Estimates only: a machine-learned model predicted what each named method would give, and no value below is a calculation or measurement. Some random noise has been added.

For Os(0001) on ZnO(10-10) (wurtzite structure) with 11.9 atoms of O per square nanometre where the two meet (remark: this method failed a lab check: a work of adhesion's change between two substrates), ML-predicted r2SCAN+rVV10 gives the relaxed separation work (lower of the values for leaving the impurity on the film or on the substrate) as 0.7 J/m².
The interfacial work of separation (both surfaces relaxed, impurity retained by the one that binds it more strongly) that ML-predicted r2SCAN assigns to La2O3(0001) (A-type sesquioxide structure) coated with Cr(110), with Si at a coverage of 0.17 ML at the boundary (remark: not checked against measurements) is 1.3 J/m².
When the In(101)/caesium chloride-type RuSi(110) junction incorporating a sheet density of 1.4e15 Cr atoms per cm² (remark: not checked against measurements) is treated with ML-predicted r2SCAN, the work of separation (relaxed separated slabs minus the joined interface, per unit area, with the impurity on its preferred side) is about 3.1 J/m2.
The ML-predicted r2SCAN data give the relaxed adhesion energy (work per area to split the interface, minimized over which surface keeps the impurity) for the V(110)/MgAl2O4(001) (spinel structure) stack with a sheet density of 1.2e15 O atoms per cm² between the layers (remark: not checked against measurements) as 0.3 J/m2.
In the case of the Mo(110)/Mo2N(001) (anti-anatase structure) interface with 13.9 atoms of Mg per square nanometre (remark: this method has passed no lab check, and failed one on pairs that react), the work of separation (relaxed, with the impurity staying on whichever surface gives the lower energy) from ML-predicted r2SCAN+rVV10 is about 3.0 J/m2.
For the relaxed separation work (lower of the values for leaving the impurity on the film or on the substrate) for W(110) on rock salt-type TaN(110) with 3.7e14 atoms/cm² of S where the two meet (remark: this method has passed no lab check, and failed one on pairs that react), the ML-predicted r2SCAN+rVV10 value is about 2.2 J/m2.
The relaxed separation work obtained with ML-predicted r2SCAN for anti-anatase-type Mo2N(100) covered first with B at an areal density of 8.9 nm^-2 and then with In(101) (remark: not checked against measurements) is 0.8 J/m2.
For Bi(0001) deposited over 1.2e15 atoms/cm² of N on W-ended WC(0001) (tungsten carbide structure) (remark: this method has passed no lab check, and failed one on pairs that react), ML-predicted r2SCAN+rVV10 gives the work of separation (relaxed separated slabs minus the joined interface, per unit area, with the impurity on its preferred side) as 0.87 J/m2.
According to ML-predicted r2SCAN, the work of separation (relaxed, with the impurity staying on whichever surface gives the lower energy) for an overlayer of Sn(100) on TiN(001) (rock salt structure) with 6.7e14 atoms/cm² of Cl at the buried interface (remark: not checked against measurements) equals 0.2 J/m².
For the interfacial work of separation (both surfaces relaxed, impurity retained by the one that binds it more strongly) of In(101) deposited over an amount of C equivalent to 0.29 ML on Al-ended 211 MAX-type Ti2AlN(0001) (remark: this method has passed no lab check, and failed one on pairs that react), ML-predicted r2SCAN+rVV10 yields about 1.15 J/m2.
The ML-predicted r2SCAN prediction for the relaxed work of adhesion of the W(110)-on-N-ended TaN(10-12) (tungsten carbide structure) interface carrying an amount of N equivalent to 0.92 ML (remark: not checked against measurements) is 1.5 J/m².
